Surrogate-model predictions

When vanadium hopping between interstitial positions in polar orthorhombic HfO₂ (charge state +3) is calculated with surrogate r²SCAN, the migration barrier is 2.55 eV.
We ran ML-estimated r²SCAN on As migration by the vacancy mechanism in TiO2 (space group I41/amd) (anatase, on O's site, paired with a vacancy of O, charge -1) and found that its migration barrier is 2.82 eV.
When oxygen-vacancy-assisted migration of oxygen-site selenium in θ-Al₂O₃ (charge state -2) is calculated with surrogate HSE06, the migration barrier is 4.71 eV.